Calculated results with some random noise added

{"formula": "HfO2", "sg": "Pca21", "case": "1NN complex of a vacancy on the O sublattice with N substituting for O", "xc": "approximate HSE06", "remark": "N_O–v_O(+5) may not be converged; a level of N_O–v_O may be missing", "binding energy (attraction positive) for N_O(+3) + v_O(+2) → N_O–v_O(+5) [eV]": -0.54}